Rough figures, taken from calculations and perturbed at random

approximate HSE06 hybrid DFT run on c-BAs, C-vacancy pair (C_As–V_B) finished: E(0/1−) - E_VBM = 0.82 eV
approximate HSE06 hybrid DFT run on α-quartz SiO₂ [P3₂21], F-H pair (F_O–Hᵢ) finished: binding energy Eb (energy released on pairing) for F_O¹⁺ + Hᵢ¹⁺ -> (F_O-Hᵢ)²⁺ = -0.54 eV